Estimates, from a fitted model

# ML-estimated bandgap [electron-volts]; ML-estimated formation enthalpy per atom [eV/atom]
Mg0.99Cu0.01Cl2: 6.5, -2.2
In<sub>0.08</sub>Ga<sub>0.92</sub>AlS<sub>3</sub>: 3.4, -1.2
SnLa<sub>2</sub>Se<sub>5</sub>: 0.77, -1.6
C2/m La0.7Bi1.3S3: 1.1, -1.1
Li<sub>0.7</sub>Cu<sub>0.3</sub>I: 4.1, -1.1
PbTiP1.9Sb0.1O8 (#15): 3.2, -2.5
Tl<sub>12</sub>Y<sub>2</sub>Te<sub>5</sub>S<sub>24</sub>: 1.6, -0.44
R-3c MnC0.8Ge0.2O3: 4.7, -1.9
Rb2Bi2Sb2Se9: 1.0, -0.50
MgCu<sub>2</sub>GeSe<sub>4</sub>: 1.6, -0.59
Ce<sub>2</sub>CaSe<sub>4</sub>: 1.9, -2.2
ZnS<sub>1.96</sub>Se<sub>0.04</sub>: 2.6, -0.60
Zr<sub>0.75</sub>Cd<sub>3.25</sub>As<sub>2</sub>Br<sub>3</sub>: 1.7, -0.8
Ba4Fe4Ge0.92Si0.08Se12: 0.54, -1.2
Al<sub>0.01</sub>In<sub>0.99</sub>As: 0.41, -0.30
P21/c Sm2ZnRuO6: 1.0, -2.6
Se0.94S0.06: 1.9, 0.03
SnAg<sub>2</sub>MgS<sub>4</sub>: 2.2, -0.65
Ba<sub>0.3</sub>Sr<sub>1.7</sub>HfCu<sub>2</sub>S<sub>5</sub>: 1.8, -1.6
P2<sub>1</sub>/c YAs<sub>0.02</sub>Sb<sub>0.98</sub>O<sub>4</sub>: 4.2, -2.7
I4/mmm HgCl<sub>0.85</sub>Br<sub>0.15</sub>: 3.2, -0.65
CuAlCa<sub>8</sub>As<sub>8</sub>: 1.2, -1.2
Ba<sub>3</sub>Sb<sub>2</sub>Se<sub>7</sub>: 1.4, -1.3
P2<sub>1</sub>/m Nd<sub>2</sub>Br<sub>5</sub>: 1.5, -2.2
MoSr<sub>2</sub>O<sub>5</sub>: 3.5, -2.8
TiAg(PS3)2: 1.2, -0.63
Pnma Tb<sub>0.01</sub>Nd<sub>0.01</sub>Gd<sub>0.98</sub>Mg<sub>0.03</sub>Al<sub>0.97</sub>O<sub>3</sub>: 7.1, -3.7
C2/m MnSe<sub>2</sub>O<sub>8</sub>: 2.0, -1.0
Tl<sub>3</sub>K<sub>2</sub>Sb<sub>5</sub>S<sub>18</sub>: 2.0, -0.38
Zn<sub>0.3</sub>Ga<sub>0.4</sub>As<sub>0.7</sub>S<sub>0.6</sub>: 1.8, -0.59
Rb2HgPdCl6: 2.1, -1.4
Bi<sub>2</sub>Te<sub>1.76</sub>Se<sub>1.24</sub>: 0.24, -0.21